Values estimated by a neural network for materials that may not exist (not simulated directly)

bilayer NaW2O2Br6 / ML-r²SCAN+rVV10 (remark: this method failed a lab check) / work of separation 0.242 J m⁻²
bilayer ZrGeTe4 / ML-r²SCAN+rVV10 (remark: this method failed a lab check) / work of separation 0.347 J m⁻²
As2O3 bilayer / ML-r²SCAN+rVV10 (remark: this method failed a lab check) / work of separation 0.285 J m⁻²
bilayer CrAgP2S6 / ML-r²SCAN+rVV10 (remark: this method failed a lab check) / work of separation 0.252 J m⁻²
IrS2 bilayer / ML-r²SCAN+rVV10 (remark: this method failed a lab check) / work of separation 0.558 J m⁻²
FeC2N2S2 bilayer / ML-r²SCAN+rVV10 (remark: this method failed a lab check) / work of separation 0.217 J m⁻²
bilayer ScS2 (space group 160) / ML-r²SCAN+rVV10 (remark: this method failed a lab check) / work of separation 0.336 J m⁻²
PdS2 bilayer / ML-r²SCAN+rVV10 (remark: this method failed a lab check) / work of separation 0.400 J m⁻²
Nb3SiTe6 bilayer / ML-r²SCAN+rVV10 (remark: this method failed a lab check) / work of separation 0.360 J m⁻²
bilayer PbSb2S4 / ML-r²SCAN+rVV10 (remark: this method failed a lab check) / work of separation 0.290 J m⁻²
bilayer TaCo2Te3 / ML-r²SCAN+rVV10 (remark: this method failed a lab check) / work of separation 0.346 J m⁻²
bilayer Ti2AsTe2 / ML-r²SCAN+rVV10 (remark: this method failed a lab check) / work of separation 0.371 J m⁻²
bilayer MnI2 / ML-r²SCAN+rVV10 (remark: this method failed a lab check) / work of separation 0.198 J m⁻²
HfTiS4 bilayer / ML-r²SCAN+rVV10 (remark: this method failed a lab check) / work of separation 0.291 J m⁻²
NiGeTe bilayer / ML-r²SCAN+rVV10 (remark: this method failed a lab check) / work of separation 0.481 J m⁻²
HfS bilayer / ML-r²SCAN+rVV10 (remark: this method failed a lab check) / work of separation 0.520 J m⁻²